Values estimated by a neural network for possibly hypothetical materials:

ML-DFT-HSE06 gives O substituting for N (ON) in hexagonal boron nitride [P6<sub>3</sub>/mmc] (remark: further charges may be stable) an E(+/0) - E<sub>VBM</sub> of 4.59 eV.
ML-r²SCAN+rVV10 with HSE06 band edges gives Ho substituting for Sr (HoSr) in monoclinic GaSr<sub>2</sub>SiP [P2<sub>1</sub>/m] (remark: further charges may be stable; 4f levels left out) an E(+/0) - E<sub>VBM</sub> of 0.40 eV.
ML-DD-RSH-CAM gives La substituting for Sr (LaSr) in orthorhombic strontium hafnium oxide [Pnma] (remark: further charges may be stable) an E(+/0) - E<sub>VBM</sub> of 6.77 eV.
ML-DFT-HSE06 gives vanadium substituting for Ti in cubic BIT [I-43d] (remark: further charges may be stable) an E(+/0) - E<sub>VBM</sub> of 2.53 eV.
ML-DD-RSH-CAM predicts that Si substituting for Al (SiAl) in tetragonal AlSr<sub>2</sub>BaO<sub>4</sub>F [I4/mcm] (remark: further charges may be stable) has an E(+/0) - E<sub>VBM</sub> of 6.95 eV.
ML-DD-RSH-CAM predicts that Si on Zr's site in CaZrSiO5 [C2/c] (remark: further charges may be stable) has an E(+/0) - E<sub>VBM</sub> of 2.39 eV.
ML-r²SCAN+rVV10 with HSE06 band edges gives antisite Ir on the In sublattice (IrIn) in orthorhombic InIrSe<sub>3</sub> [Pnma] (remark: further charges may be stable) an E(+/0) - E<sub>VBM</sub> of 0.21 eV.
ML-r²SCAN+rVV10 with HSE06 band edges gives Al substituting for Mg (AlMg) in orthorhombic ZnMgSe<sub>2</sub> [Pna2<sub>1</sub>] (remark: further charges may be stable) an E(+/0) - E<sub>VBM</sub> of 3.08 eV.
ML-r²SCAN with HSE06 band edges gives C substituting for O (CO) in orthorhombic lithium orthogermanate [Cmcm] (remark: further charges may be stable) an E(+/0) - E<sub>VBM</sub> of 2.66 eV.
ML-DFT-HSE06 predicts that antisite Ba on the Pd sublattice (BaPd) in orthorhombic Pd<sub>3</sub>Ba<sub>2</sub>Se<sub>8</sub> [Pbam] (remark: further charges may be stable) has an E(+/0) - E<sub>VBM</sub> of 0.39 eV.
ML-r²SCAN with HSE06 band edges gives interstitial Ca in CaGa2O4 [Fd-3m] (remark: further charges may be stable) an E(+/0) - E<sub>VBM</sub> of 4.55 eV.
ML-DD-RSH-CAM gives S on O's site in GaAsO4 [P3121] (remark: further charges may be stable) an E(+/0) - E<sub>VBM</sub> of 3.20 eV.
ML-DFT-HSE06 gives antisite In on the Te sublattice (InTe) in trigonal AlInTeO<sub>6</sub> [P-31c] (remark: further charges may be stable) an E(+/0) - E<sub>VBM</sub> of 0.78 eV.
ML-r²SCAN with HSE06 band edges predicts that Cr substituting for Ga (CrGa) in chalcopyrite GaAlP<sub>2</sub> (remark: further charges may be stable) has an E(+/0) - E<sub>VBM</sub> of 0.64 eV.
ML-r²SCAN+rVV10 with HSE06 band edges predicts that Be substituting for B (BeB) in monoclinic trifluoroborane [P2<sub>1</sub>/c] (remark: further charges may be stable) has an E(+/0) - E<sub>VBM</sub> of 1.78 eV.
ML-DD-RSH-CAM predicts that a N monovacancy (VN) in monoclinic ScGe<sub>3</sub>N<sub>5</sub> [P2<sub>1</sub>] (remark: further charges may be stable) has an E(+/0) - E<sub>VBM</sub> of 2.90 eV.
ML-DD-RSH-CAM predicts that a Rb self-interstitial (Rb<sub>i</sub>) in triclinic SnRb<sub>3</sub>KO<sub>4</sub> [P-1] (remark: further charges may be stable) has an E(+/0) - E<sub>VBM</sub> of 6.09 eV.
ML-DFT-HSE06 gives a S monovacancy (VS) in orthorhombic KCsS [Pnma] (remark: further charges may be stable) an E(+/0) - E<sub>VBM</sub> of 2.62 eV.
ML-DFT-HSE06 predicts that Zr on Al's site in AlP [F-43m] (remark: further charges may be stable) has an E(+/0) - E<sub>VBM</sub> of 1.66 eV.
ML-r²SCAN with HSE06 band edges gives antisite F on the Sr sublattice (FSr) in monoclinic AlSrB<sub>3</sub>O<sub>6</sub>F<sub>2</sub> [P2<sub>1</sub>/c] (remark: further charges may be stable) an E(+/0) - E<sub>VBM</sub> of 1.02 eV.
ML-DFT-HSE06 gives antisite O on the F sublattice (OF) in hexagonal SrAlBO<sub>3</sub>F<sub>2</sub> [P-62c] (remark: further charges may be stable) an E(+/0) - E<sub>VBM</sub> of 1.43 eV.
ML-DD-RSH-CAM gives Br substituting for Se (BrSe) in tetragonal La<sub>10</sub>Se<sub>19</sub> [P4<sub>2</sub>/n] (remark: further charges may be stable) an E(+/0) - E<sub>VBM</sub> of 1.03 eV.
ML-r²SCAN with HSE06 band edges gives Br substituting for Se (BrSe) in wurtzite-stannite HgCu<sub>2</sub>SiSe<sub>4</sub> (remark: further charges may be stable) an E(+/0) - E<sub>VBM</sub> of 0.99 eV.
ML-r²SCAN with HSE06 band edges predicts that Nb on Hf's site in HfW2O8 [P213] (remark: further charges may be stable) has an E(+/0) - E<sub>VBM</sub> of 3.71 eV.